Surrogate-model predictions

* AlN, complex of N-site Cl and Al-site C (Cl$_{N}$–C$_{Al}$): estimated hybrid DFT (HSE06) binding energy (C$_{Al}^{-}$ + Cl$_{N}^{0}$ ⇌ (C$_{Al}$–Cl$_{N}$)$^{-}$, positive = bound) 4.77 eV
* β-Ga$_{2}$O$_{3}$ (space group C2/m, monoclinic), complex of Ga-site W and Ga-site Mo (W$_{Ga}$–Mo$_{Ga}$): surrogate hybrid DFT (HSE06) binding energy (Mo$_{Ga}^{0}$ + W$_{Ga}^{+}$ ⇌ (Mo$_{Ga}$–W$_{Ga}$)$^{+}$, positive = bound) 0.05 eV